# Values estimated by a neural network (not first-principles results)

With ML-r²SCAN+rVV10, we obtain for monoclinic Ga4Hg9H6Au2O24 (space group C2/c, #15) a hole density of states mass of 6.2 m_e.
With ML-r2SCAN, we obtain for monoclinic ScB5 (space group Cm, #8) a least unscreened plasma energy over polarisations of 2.79 eV.
Calculations on orthorhombic Ta2Au (space group Fmmm, #69) with ML-r2SCAN yield an elastic constant (C44) of 82.0 GPa.
Calculations on orthorhombic Al2MoN5 (space group Cmcm, #63) with ML-r2SCAN yield a lead of parallel spins over the best other order of -4 meV per magnetic atom.
Calculations on monoclinic Ca2W4O9 (space group Cc, #9) with ML-r²SCAN+U shifted to the HSE06 gap yield an onset of direct absorption at 1 per μm of 1.49 eV.
Calculations on tetragonal La2RhCa3Sc4 (space group P-4m2, #115) with ML-r2SCAN yield a volume of 31.5 Å³ per atom.
Calculations on rhombohedral Sr2YScAg4 (space group R-3m, #166) with ML-r2SCAN yield a resistivity times mean free path of 13.5 ×10⁻¹⁶ Ω m².
Calculations on tetragonal FrBaSb (space group P4/nmm, #129) with ML-r²SCAN+SOC yield a r2SCAN gap with the coupling of 0.94 eV.